Estimates, from a fitted model

Columns: ML-estimated energy gap [eV]; ML-estimated Hill shear modulus [GPa]; ML-estimated room-temperature thermal conductivity [W/(cm K)]; ML-estimated heat of formation [eV per atom]
K2PdBr6, 1.6 6.7 0.0078 -1.12
PNCl8O, 3.0 4.2 0.0090 -0.47
Cs3Ag9(PS4)4, 2.7 12 0.00304 -0.55
Y2SeO2, 3.7 65 0.082 -3.57
SiC0.96Sn0.04, 2.5 180 1.22 -0.30
Sr3W3ClO8, 0.8 63 0.0296 -2.53
Sn2Ir2S5 [#92], 1.2 36 0.065 -0.49
Bi1.23In0.77Se3 [R-3m], 0.74 17 0.0070 -0.43